Machine-learning estimates, not calculations

Crystal, Case, Functional, Remark, Ε(-1/-2) referenced to the valence band edge [eV]
monoclinic HfO2, substitutional Be on the Hf site immediately neighbouring substitutional Sr on the Hf site, surrogate HSE06, shallow levels aren't counted, 1.36